Estimates, from a fitted model

# ML-estimated bandgap [electronvolts]; ML-estimated melting point [kelvins]; ML-estimated characteristic Debye temperature [kelvins]
In10.4Bi15.6S38: 1.40 1100 210
HfS1.3O0.7: 2.93 2100 320
In1.98Zn0.02O3: 3.41 2100 420
Sr7H12I2 (space group P-6): 3.81 1200 300
PrMnAs0.2P0.8O: 0.82 1700 290
Zn0.81Mg0.19O: 3.66 2100 450
Ge0.5TePb0.5: 0.49 820 150
Ba2H0.9Sb1.1S5: 2.36 1100 200